Values estimated by a neural network for real and hypothetical materials

intermetallic CaLaNi2Ag2 (Fd-3m) by ML-DFT (r2SCAN) -> Debye temperature from the first moment of the phonon density of states 221 K
BaSr2Y7Te3S (P-3m1) by ML-r2SCAN+rVV10 -> SOC-corrected formation energy -1.07 eV/atom
intermetallic Hf2Ni3Sn7Mo (Pca2_1) by ML-DFT (r2SCAN) -> imaginary dielectric function ε2 (interband only) at 2 eV 24.7
seleninyl fluoride (SeOF2) (P2_1) by ML-DFT (r2SCAN) -> maximum thickness-shear electromechanical coupling coefficient k² 15.2 %
niobium pentoxide (Nb2O5) (I-4) by ML-hybrid DFT (HSE06) -> predicted E_gap with SO coupling 3.83 eV
intermetallic YPd4Zn3 (P4/mmm) by ML-DFT (r2SCAN) -> imaginary dielectric function ε2 (interband only) at 3 eV 10.5
ZrAl2Zn2FeF17 (Pnma) by ML-r2SCAN+U shifted to the HSE06 gap -> static electronic birefringence 0.0101
intermetallic Rh3ZnGa2 (P-3m1) by ML-DFT (r2SCAN) -> optical reflectivity R at 450 nm 48.8 %